Approximate values from a learned model

According to ML-r2SCAN+rVV10, Sn3Sr3Sb2Se2Br14 [P2/m] has a predicted band gap with SOC of 1.16 eV. At the ML-GW (G₀W₀@r2SCAN) level, Ba7Ga2GeO7 [Pnma] shows a predicted band gap with SOC of 1.46 eV. According to ML-r2SCANh, TiAl4O8 [C2/m] has a predicted band gap with SOC of 3.82 eV. At the ML-r2SCAN level, Ac4Sc4Ga2W3O24 [P213] shows a predicted band gap with SOC of 3.49 eV. At the ML-HSE06 level, Sc4N2Te2Se [C2/m] shows a predicted band gap with SOC of 0.61 eV. At the ML-HSE06 level, BeGeAs2 [I-42d] shows a predicted band gap with SOC of 1.16 eV. At the ML-r2SCAN level, InTiPdSc [F-43m] shows a predicted band gap with SOC of 0.01 eV. At the ML-HSE06 level, BiTl9Pm3SbS13 [R3] (remark: 4f levels left out) shows a predicted band gap with SOC of 1.39 eV. According to ML-HSE06, N7H4ClFO [P21/c] has a predicted band gap with SOC of 4.89 eV. According to ML-r2SCAN, Cd4BaF10 [R-3m] has a predicted band gap with SOC of 4.13 eV. According to ML-r2SCAN+rVV10, Na2KSbCl6 [R-3] has a predicted band gap with SOC of 3.55 eV. At the ML-r2SCAN level, Re3W2B6 [C2/c] shows a predicted band gap with SOC of 0.00 eV. According to ML-HSE06, CaTlSbBr6 [P312] has a predicted band gap with SOC of 2.84 eV. According to ML-r2SCAN+rVV10, ordered Cs0.25K0.25Rb0.25Na0.25Cl [P-1] has a predicted band gap with SOC of 5.29 eV. According to ML-r2SCAN+rVV10, TaKGeSe4 [Pm] has a predicted band gap with SOC of 0.42 eV. According to ML-r2SCAN+rVV10, Ge4H4CoN2O4Re [P21/c] has a predicted band gap with SOC of 1.22 eV.